A fitted model's guesses for known or invented materials (not simulated directly).

When (SiO$_2$)$_{0.87}$(MgO)$_{0.13}$ glass is calculated with ML-DFT (r2SCAN) (remark: a learned potential made the glass), the formation energy is -2.91 eV/atom.

We ran ML-DFT (r2SCAN) on (Al$_2$O$_3$)$_{0.354}$(Y$_2$O$_3$)$_{0.185}$(SiO$_2$)$_{0.338}$(TiO$_2$)$_{0.123}$ glass (remark: a learned potential made the glass) and found that its formation energy is -3.26 eV/atom.

We ran ML-r²SCAN+D3 on Ge$_{26}$Si$_6$Se$_{68}$ glass (at.%) (remark: a learned potential made the glass) and found that its formation energy is -0.21 eV/atom.

We ran ML-r²SCAN+D3 on Ge$_{25}$Te$_{75}$ glass (at.%) (remark: a learned potential made the glass) and found that its formation energy is 0.08 eV/atom.

When amorphous As23Ga6Te60Se11 is calculated with ML-r²SCAN+D3 (remark: a learned potential made the glass), the formation energy is 0.03 eV/atom.

We ran ML-DFT (r2SCAN) on (SiO$_2$)$_{0.54}$(Al$_2$O$_3$)$_{0.149}$(SrO)$_{0.31}$ glass (remark: a learned potential made the glass) and found that its formation energy is -3.13 eV/atom.

We ran ML-r²SCAN+D3 on As$_{47}$Te$_{37}$Se$_{16}$ glass (at.%) (remark: a learned potential made the glass) and found that its formation energy is 0.09 eV/atom.

We ran ML-DFT (r2SCAN) on (SiO$_2$)$_{0.87}$(MgO)$_{0.093}$(La$_2$O$_3$)$_{0.036}$ glass (remark: a learned potential made the glass) and found that its formation energy is -2.97 eV/atom.

We ran ML-DFT (r2SCAN) on Si$_{0.89}$Ti$_{0.11}$O$_{1.31}$N$_{0.46}$ glass (remark: a learned potential made the glass) and found that its formation energy is -2.36 eV/atom.

We ran ML-r²SCAN+D3 on Ge$_{12}$As$_{23}$Se$_{25}$S$_{40}$ glass (at.%) (remark: a learned potential made the glass) and found that its formation energy is -0.11 eV/atom.

We ran ML-r²SCAN+D3 on Ge$_{19}$Te$_{10}$S$_{71}$ glass (at.%) (remark: a learned potential made the glass) and found that its formation energy is -0.10 eV/atom.

We ran ML-r²SCAN+D3 on Ga$_{23}$Ge$_{37}$Te$_{26}$Se$_{14}$ glass (at.%) (remark: a learned potential made the glass) and found that its formation energy is -0.15 eV/atom.